{"compound": "cubic magnesium monosulfide", "space_group": "F-43m", "system": "copper dopant on a magnesium site (Cu_Mg), Δμ at the growth limit of lowest defect ΔHf", "method": "ML-r2SCAN with HSE06 band edges", "remark": "further charges may be stable", "ΔHf (EF = E_VBM + Eg/2) [eV]": 0.64}
{"compound": "monoclinic Ca2P2S6", "space_group": "P21/c", "system": "sulfur vacancy (V_S), Δμ at the growth limit of lowest defect ΔHf", "method": "ML-r2SCAN with HSE06 band edges", "remark": "further charges may be stable", "ΔHf (EF = E_VBM + Eg/2) [eV]": 0.70}
{"compound": "tetragonal La15Ca", "space_group": "P4/mmm", "method": "ML-r²SCAN", "predicted E_gap [eV]": 0.00}
{"compound": "trigonal Ti11MnFe15P3O48", "space_group": "P3121", "method": "ML-r2SCAN+U", "electron band mass [m₀]": 11.1}